Surrogate-model predictions

{"compound": "face-centered cubic Ag(100)/cubic ZnSe(100)", "method": "surrogate r²SCAN+rVV10", "remark": "this method failed a lab check: work of separation", "ideal work of separation [J/m^2]": 1}
{"compound": "P63mc AlN(10-10) on R-3m RbHoS2(0001)", "method": "surrogate r²SCAN+rVV10", "ideal work of separation [J/m^2]": 0.3}
{"compound": "MAX-phase Zr2InN(0001)/CaFe2O4-type SrIn2O4(001)", "method": "surrogate r²SCAN+rVV10", "remark": "this method failed a lab check: work of separation", "ideal work of separation [J/m^2]": 3.8}
{"compound": "Fm-3m NiO(100) on Pnma CsPbBr3(010)", "method": "surrogate r²SCAN+rVV10", "ideal work of separation [J/m^2]": 0.6}
{"compound": "tetragonal GeO2(100)/tetragonal Bi2O2Te(101)", "method": "surrogate r²SCAN+rVV10", "ideal work of separation [J/m^2]": 0.5}
{"compound": "CuAu(101) in contact with GaPO4(01−12) (berlinite structure)", "method": "surrogate r²SCAN+rVV10", "remark": "this method failed a lab check: a work of adhesion's change between two substrates", "ideal work of separation [J/m^2]": 0.8}
{"compound": "Au(111) in contact with BaO-terminated BaSnO3(001) (cubic perovskite structure)", "method": "surrogate r²SCAN+rVV10", "remark": "this method failed a lab check: a work of adhesion's change between two substrates", "ideal work of separation [J/m^2]": 0.6}
{"compound": "kesterite Cu2ZnSnS4(001)/rhombohedral LaAlO3(01-12)", "method": "surrogate r²SCAN+rVV10", "ideal work of separation [J/m^2]": 1.5}